monoclinic RuAg<sub>12</sub>CuZn<sub>3</sub> (C2/c) by ML-r2SCAN -> free-carrier plasma energy without interband screening 5.02 eV
triclinic BiIn<sub>4</sub>PaMg<sub>2</sub>S<sub>12</sub> (P-1) by ML-r2SCAN+rVV10 -> energy separation ΔE to the next valence band 0.080 eV
orthorhombic MgSc<sub>4</sub>B<sub>6</sub> (Cmmm) by ML-r2SCAN -> cohesive energy 5.68 eV atom⁻¹
monoclinic RuLaBa<sub>2</sub>O<sub>6</sub> (C2/m) by ML-r2SCAN -> electron m* (∥ c) 0.88 m₀
monoclinic LaTiN<sub>4</sub> (C2) by ML-r2SCAN -> imaginary relative permittivity (2nk) at 633 nm 3.0
triclinic ordered TaSe<sub>1.5</sub>S<sub>0.5</sub> (P-1) by ML-r2SCAN+rVV10 -> DOS at E<sub>F</sub> 0.399 per eV per atom
cubic TaTeSe (P2<sub>1</sub>3) by ML-r2SCAN -> lattice vibrational free energy at 298 K -35 meV per atom
trigonal Zn<sub>3</sub>P<sub>2</sub>S<sub>8</sub> (P-3m1), at 300 K by ML-r2SCAN -> C<sub>V</sub> per unit volume 1.64 MJ/(m³ K)